{"formula": "BS6Y3", "sg": "Cmc2_1", "xc": "ML-r2SCAN", "E_g (r2SCAN, no SOC) [eV]": 2.29}